Ge3As3S8 (I-4c2), (001) surface by ML-RPBE => hydrogen adsorption energy calculated with the RPBE functional 0.24 eV